All results below come from a machine-learned surrogate that estimates what the named method would give; none is a calculation or measurement. Some random noise has been added.

For the nearest-neighbour configuration of an interstitial Sc atom and As at a site normally held by Mg in MgO (remark: all defects neutral), the ML-estimated HSE06 pair binding energy is 7.2 eV.
According to ML-estimated HSE06, the neutral-pair binding energy (positive when the pair is more stable than its separate neutral parts) for a pair of adjacent defects in In0.5Ga0.5As, with In and Ga in alternate (001) planes (the real alloy is mostly random) comprising a vacancy on the Ga sublattice and a single Sb atom replacing As equals 0.7 eV.
Here the neutral-state binding energy for Sc at a site normally held by Zr next to As substituting for O in zircon, ZrSiO4 is given by ML-estimated HSE06 as 1.87 eV.
For substitutional Si at the interface of Ge(001) with an overlayer of V3Si (A15) (remark: an idealized interface), we find the ML-estimated r2SCAN segregation energy (energy change on moving the dopant from inside the semiconductor to its most stable interface site) to be about -0.8 eV.
With exchange and correlation described by ML-estimated HSE06, the pair binding energy (neutral charge states, negative if unbound) for a substitutional Sb atom immediately neighbouring an interstitial Al atom in Si (Fd-3m) is about 0.11 eV.
For the interfacial work of separation (both surfaces relaxed, impurity retained by the one that binds it more strongly) for Nb(110) deposited over H at 8.4 atoms per nm² on corundum-type Al2O3(11-20) (remark: not checked against measurements), the ML-estimated r2SCAN value is about 1.5 J/m².
This section concerns a single Cl atom replacing S and a single Mn atom replacing Zn side by side in ZnS (remark: all defects neutral), whose binding energy in ML-estimated HSE06 is about 1.1 eV.
Result for an interface holding a sheet density of 8.2e14 Cl atoms per cm² between K(110) and B-ended CuAl2-type Ta2B(001) (remark: not checked against measurements), ML-estimated r2SCAN level, work of adhesion (energy per area to part the interface into relaxed surfaces, leaving the impurity where the energy is lower): about 0.6 J/m2.
Method: ML-estimated HSE06; property: neutral binding energy (referenced to the two isolated neutral defects, positive if pairing is favoured); structure: one Ta atom in an interstitial position in the first coordination shell of one Mo atom in place of a host Ga atom in zinc-blende GaSb; value: 1.92 eV.
Method: ML-estimated r2SCAN+rVV10; property: work of separation (relaxed separated slabs minus the joined interface, per unit area, with the impurity on its preferred side); structure: Ta(110)/Mn5Si3-type Ti5Si3(10-10) with 9.2e14 atoms/cm² of C between film and substrate (remark: this method has passed no lab check, and failed one on pairs that react); value: about 3.8 J/m².
According to ML-estimated HSE06, the neutral-pair binding energy for one Mg atom in place of a host Si atom and the Ti_Si substitutional defect on neighbouring sites in silicon equals 1.5 eV.
This section concerns the TiAl (L10)/Si(111) heterointerface hosting the Na_i defect (remark: an idealized interface), whose best-site segregation energy in ML-estimated r2SCAN is about -1.75 eV.
If you need the total neutral-cluster binding energy for a dopant-vacancy complex of composition N3ZnV in silicon, ML-estimated HSE06 gives 9.16 eV.
The ML-estimated r2SCAN+rVV10 functional places the work of separation after relaxation for Ag(001)/fluorite-type BaF2(111) with 2.0 atoms/nm² of Zr between film and substrate (remark: this method failed a lab check: a work of adhesion's change between two substrates) at 0.9 J/m².
